Ti6CuBe3 [P21/m], Be and Cu on each other's sites, charge: 0 by ML-r²SCAN → energy to exchange two nearby atoms -0.14 eV
CuBSe$_{2}$ [I$\bar{4}$2d, #122], paired Cu-on-B and B-on-Cu antisites, charge: 0 by ML-r²SCAN → energy to exchange two nearby atoms 1.42 eV
Sr6La10YAl5In6 [I-4m2], Sr and Y on each other's sites, charge: 0 by ML-r²SCAN → energy to exchange two nearby atoms -0.02 eV
Mn$_{3}$Co [Pm$\bar{3}$m, #221], paired Co-on-Mn and Mn-on-Co antisites, charge: 0 by ML-r²SCAN → energy to exchange two nearby atoms 0.14 eV
Rb$_{2}$Sn$_{2}$Te$_{3}$ [P2$_{1}$/c, #14], paired Sn-on-Rb and Rb-on-Sn antisites, charge: 0 by ML-r2SCAN+rVV10 → energy to exchange two nearby atoms 1.05 eV
Ba$_{2}$NiAu$_{6}$Ge [R$\bar{3}$m, #166], paired Au-on-Ni and Ni-on-Au antisites, charge: 0 by ML-r²SCAN → energy to exchange two nearby atoms 0.35 eV
InBi$_{2}$ [P4/nmm, #129], paired Bi-on-In and In-on-Bi antisites, charge: 0 by ML-r²SCAN → energy to exchange two nearby atoms 0.25 eV
YPt$_{2}$Si$_{2}$ [P4/nmm, #129], paired Pt-on-Si and Si-on-Pt antisites, charge: 0 by ML-r²SCAN → energy to exchange two nearby atoms 1.48 eV